Q: What does ML-DD-RSH-CAM give for the Be_{i} defect in Be3Hg3Mo2W2S14 in I4/mmm, #139 (remark: further charges may be stable)?
A: The transition level above valence band (0/-1) is 1.59 eV.

Q: What does ML-r2SCAN with HSE06 band edges give for Mo on In's site in In2(CN2)3 in R-3c (remark: further charges may be stable)?
A: The transition level above valence band (0/-1) is 3.45 eV.